At the ML-r2SCAN+rVV10 level, Ag21 Bi16 Cs25 Mg1(001) [Pbcn] (from the bulk band edges) shows a VBM depth below vacuum of 2.38 eV.
At the ML-HSE06 level, In1 O3 W1(100) [P$\bar{1}$] (from the bulk band edges) shows a VBM depth below vacuum of 4.56 eV.
At the ML-r2SCAN level, calcium hydroxide bromide(101) [Pnma] (from the bulk band edges) shows a VBM depth below vacuum of 7.08 eV.
At the ML-r2SCAN level, the (10-11) surface of GaB7O12 [R-3] (from the bulk band edges) shows a VBM depth below vacuum of 8.89 eV.
According to ML-r2SCAN, the (1-10) surface of Cu3Ta2O8 [P-1] (from the bulk band edges) has a VBM depth below vacuum of 6.58 eV.
At the ML-HSE06 level, FeAsO$_4$·H$_2$O(010) [C2/c] (from the bulk band edges) shows a VBM depth below vacuum of 8.80 eV.
According to ML-r2SCAN+rVV10, Rb3 S1 Se3 V1(102) [Pnma] (from the bulk band edges) has a VBM depth below vacuum of 4.56 eV.
At the ML-HSE06 level, Co2 H14 K4 Li2 Zn1(01$\bar{1}$3) [P$\bar{3}$m1] (from the bulk band edges) shows a VBM depth below vacuum of 4.97 eV.
According to ML-r2SCAN, Ca2 O6 V1 Y1(110) [Fm$\bar{3}$m] (from the bulk band edges) has a VBM depth below vacuum of 5.78 eV.
At the ML-r2SCAN level, Mn2 O5 Y2(10$\bar{1}$0) [P$\bar{3}$m1] (from the bulk band edges) shows a VBM depth below vacuum of 4.03 eV.
According to ML-r2SCAN+rVV10, FeC$_6$H$_2$S$_4$N$_2$·2H$_2$O(010) [P$\bar{1}$] (from the bulk band edges) has a VBM depth below vacuum of 4.38 eV.
According to ML-r2SCAN, potassium lutetium double molybdate(010) [Pbcn] (from the bulk band edges) has a VBM depth below vacuum of 5.99 eV.
According to ML-r2SCAN, Gd2 Ge2 Mg1 O16 Ti4(01$\bar{1}$2) [R$\bar{3}$] (from the bulk band edges) has a VBM depth below vacuum of 7.19 eV.
At the ML-r2SCAN level, Ba1 O8 P2 Pb1(001) [C2/m] (from the bulk band edges) shows a VBM depth below vacuum of 4.58 eV.
At the ML-r2SCAN level, tellurium trioxide(010) [P2$_1$/c] (from the bulk band edges) shows a VBM depth below vacuum of 9.96 eV.
At the ML-r2SCAN+U level, the (10-11) surface of AuRhO2 [P63/mmc] (from the bulk band edges) shows a VBM depth below vacuum of 5.72 eV.
According to ML-r2SCAN+U, F2 La2 O3 Zn1(110) [Cccm] (from the bulk band edges) has a VBM depth below vacuum of 4.93 eV.
At the ML-HSE06 level, the (100) surface of CuAl5Se8 [F-43m] (from the bulk band edges) shows a VBM depth below vacuum of 5.65 eV.
According to ML-r2SCAN, beryllium silicon nitride(100) [Pna2$_1$] (from the bulk band edges) has a VBM depth below vacuum of 6.96 eV.
At the ML-r2SCAN+U level, the (101) surface of Ga6SiGe2O15 [Pnma] (from the bulk band edges) shows a VBM depth below vacuum of 8.25 eV.
At the ML-HSE06 level, B4 C1 K1 N3(201) [Pmm2] (from the bulk band edges) shows a VBM depth below vacuum of 4.12 eV.
According to ML-HSE06, Cl5 Fr2 Pd1(101) [P4/mmm] (from the bulk band edges) has a VBM depth below vacuum of 6.33 eV.
At the ML-HSE06 level, the (101) surface of NdGaO3 [Pnma] (from the bulk band edges) (remark: 4f levels left out) shows a VBM depth below vacuum of 6.99 eV.
At the ML-r2SCAN level, Ca3 Mo1 N4(010) [Pmn2$_1$] (from the bulk band edges) shows a VBM depth below vacuum of 3.30 eV.
At the ML-HSE06 level, C$_{14}$H$_8$Cl$_2$N$_2$O(1$\bar{1}$1) [P$\bar{1}$] (from the bulk band edges) shows a VBM depth below vacuum of 6.16 eV.
At the ML-r2SCAN+U level, Bi1 La2 O5(110) [C2/c] (from the bulk band edges) shows a VBM depth below vacuum of 4.48 eV.
According to ML-r2SCAN, the (10-10) surface of Eu(ClO4)3 [P63/m] (from the bulk band edges) has a VBM depth below vacuum of 9.07 eV.
According to ML-HSE06, Cs1 Se2 V1(1$\bar{1}$0) [P$\bar{1}$] (from the bulk band edges) has a VBM depth below vacuum of 4.18 eV.
According to ML-r2SCAN, Ca3 Rh2 Se12 Zn6(140) [Amm2] (from the bulk band edges) has a VBM depth below vacuum of 5.24 eV.
According to ML-HSE06, As2 Ba1 Ge1 O8(001) [C2/m] (from the bulk band edges) has a VBM depth below vacuum of 5.35 eV.
According to ML-HSE06, Fe1 Ga2 Ge1 O6(110) [C2/c] (from the bulk band edges) has a VBM depth below vacuum of 6.00 eV.
According to ML-HSE06, aluminum orthoborate(100) [P2$_1$/m] (from the bulk band edges) has a VBM depth below vacuum of 8.69 eV.